Calculated results with some random noise added

Compound  Symmetry  System  Method  Remark  Result
diamond-cubic Ge  Fd-3m  Ga on Ge's site next to interstitial O  approximate HSE06  -  pair binding energy for a Fermi level at the conduction band's bottom 0.21 eV
bcc Mo  -  He interstitial  approximate r2SCAN  -  kinetic barrier to long-range diffusion (in all three dimensions) 0.43 eV
WSe2  -  diffusing As interstitials [+1], bulk 2H, unpaired electrons: 2  approximate HSE06  r2SCAN's barrier changed by -0.17 eV from the smaller supercell to the larger, so it may not be converged in the cell's size  migration enthalpy (within the (0 0 1) plane) 0.06 eV
fluorite CaF2  -  interstitial F next to a H_i interstitial  approximate HSE06  -  0/-2 ionization level above the VBM 7.16 eV
SiGe, ordered as zinc blende (the real alloy is random)  -  B-on-Si substitution as a nearest neighbour of one B atom in place of a host Si atom  approximate HSE06  B_Si–B_Si(-2) can rearrange into a lower defect; B_Si(-1) can rearrange into a lower defect  charge-conserving binding energy for B_Si(-1) + B_Si(-1) → B_Si–B_Si(-2) -0.85 eV
monoclinic HfO2  -  S_O-Y_Hf pair  approximate HSE06  a level of S_O–Y_Hf may be missing  +1/-1 level, VBM-referenced 2.29 eV
bulk 2H-WS2  -  complex of Cl occupying one S site and Cl on the S sublattice at nearest-neighbour separation  approximate HSE06  -  binding energy when E_F lies at the conduction band's bottom 0.42 eV
wurtzite ZnO  -  N on O's site next to S on O's site  approximate HSE06  N_O–S_O can rearrange into a lower defect; the host may rearrange around N_O(+3)  energy gain upon N_O(+3) + S_O(0) → N_O–S_O(+3) 0.98 eV
BeO  -  Cd_Be + V_Be complex carrying total charge -2, wurtzite  approximate r2SCAN  -  rate-limiting migration barrier (within the (0 0 1) plane) 1.95 eV
monoclinic ZrO2  -  Cl occupying one O site with the Ta_Zr substitutional defect as its nearest neighbour  approximate HSE06  -  +1/0 thermodynamic level (from VBM) 4.07 eV
bixbyite In2O3  -  Ti substituting In and migrating via a In vacancy carrying total charge -2  approximate r2SCAN  The lowest form's or the saddle's largest moves, in the smaller cell and then in HSE06, add up to over 0.8 Å, so HSE06's value is less sure  migration enthalpy (in all three dimensions) 2.55 eV
alpha-Al2O3  R-3c  complex of O at an interstitial site and Ge substituting for Al at nearest-neighbour separation  approximate HSE06  -  binding energy (positive if they attract) (Ge_Al(-1) + O_i(-2) → Ge_Al–O_i(-3)) 0.08 eV
α-quartz SiO2  P3221  C-on-O substitution and S occupying one O site on neighbouring sites  approximate HSE06  C_O–S_O(-2) has rearranged away from the named sites  binding energy (positive if they attract) (C_O(-2) + S_O(0) → C_O–S_O(-2)) 1.65 eV
hexagonal La2O3  -  Hf_La-Hf_La pair  approximate HSE06  -  energy released by the reaction Hf_La(-1) + Hf_La(+1) → Hf_La–Hf_La(0) 0.57 eV
rhombohedral LaAlO3  -  N on the O site beside a F_O substitution  approximate HSE06  the host may rearrange around F_O–N_O(+3); the host may rearrange around N_O(+2)  binding energy associated with F_O(+1) + N_O(+2) → F_O–N_O(+3) 0.05 eV
rock-salt MgO  -  Li_Mg-Sc_Mg complex  approximate HSE06  -  pair binding energy for a Fermi level at the conduction band's bottom -0.13 eV